Machine-learning estimates for materials that may not exist (not simulated directly)

ML-DFT-HSE06 run on triclinic Hg2Ga2Cr4Se6S5 in P1, no. 1 finished: estimated band gap = 1.41 eV